{"compound": "In3AsO7", "space_group": "P21/m", "method": "ML-r2SCAN meta-GGA", "static permittivity": 18.8}
{"compound": "Y2CrV3O8", "space_group": "R-3", "method": "ML-r2SCAN+U and HSE06", "static permittivity": 14.9}
{"compound": "Ba2CoCuTe2O9", "space_group": "Pna2_1", "method": "ML-r2SCAN+U, with HSE06's ε∞", "static permittivity": 14.0}
{"compound": "Ga4Nb2O9", "space_group": "P-3c1", "method": "ML-r2SCAN+U and HSE06", "static permittivity": 25.4}
{"compound": "Sr4As2Po", "space_group": "Fd-3m", "method": "ML-r2SCAN and r2SCAN+rVV10", "static permittivity": 9.3}
{"compound": "Ba2InBiS5", "space_group": "P2_1/c", "method": "ML-r2SCAN and r2SCAN+rVV10", "static permittivity": 19.7}
{"compound": "Lu4Ti2P4Au2O21", "space_group": "P2_1/m", "method": "ML-r2SCAN+U and HSE06", "static permittivity": 11.2}
{"compound": "ErBi2S4F", "space_group": "P4/mmm", "method": "ML-r2SCAN meta-GGA", "static permittivity": 62.1}